Approximate values: calculated results with some random noise added.

Note that the approximate r2SCAN diffusion activation energy for Si migration by the vacancy mechanism in Al (Fm-3m, fcc, on Al's site, paired with a vacancy of Al) is about 1.15 eV.
In the approximate HSE06 description of Ta on Hf's site next to interstitial H in HfO2 (Pca21), the acceptor level (0/−) above Ev is 4.8 eV.
Estimated vacancy–solute binding energy (positive values indicate attraction) for diffusion of molybdenum-site tantalum via molybdenum vacancies in Mo (approximate r2SCAN): -0.01 eV.
The value we adopt for the approximate r2SCAN+rVV10 with HSE06 band edges valence band offset (HfNCl relative to Mo₀.₂₅W₀.₇₅Se₂) of Mo0.25W0.75Se2 on HfNCl (remark: this method failed a lab check: barrier for holes) is about -2.87 eV.
